Predictions of a model fitted to DFT for known or invented materials (not simulated directly).

crystal; method; result
Ruddlesden-Popper Ca3Ti2O7(100) deposited on hexagonal MoTe2(0001); ML-r²SCAN+rVV10 with HSE06 band edges; CBO (Ca3Ti2O7 − MoTe2) 2.16 eV
P-421m BaSe3(001) on Fd-3m Ge(100), fit 3; ML-r²SCAN+rVV10 with HSE06 band edges; CBO (BaSe3 − Ge) -0.10 eV
P63/mmc GaS(0001) on Fd-3m Si(110), fit 4; ML-r²SCAN+rVV10 with HSE06 band edges; CBO (GaS − Si) 0.47 eV
orthorhombic BaPdS2(110) deposited on cubic Ge(100); ML-r²SCAN+rVV10 with HSE06 band edges; CBO (BaPdS2 − Ge) -0.72 eV